# Properties predicted by machine learning for known or invented materials (not calculations)

Compound	Symmetry	System	Functional	Remark	Result
Ag	Fm-3m	Nb as a dilute alloying solute	ML-DFT-r2SCAN	-	enthalpy of solution from the pure element 1.84 eV
PaC	P63/mmc	-	ML-DFT-r2SCAN	-	predicted band-gap energy 0.00 eV
InGaAs (In content 25%)/In0.125Al0.0625Ga0.8125As grown on InAs(001)	-	-	ML-HSE06+SOC	this method failed a lab check	conduction band step from In0.25Ga0.75As to In0.125Al0.0625Ga0.8125As 0.12 eV
a-Ga42.3O46.2N11.5	-	-	an ML model of a learned potential	-	mass density ρm 4.37 g/cm³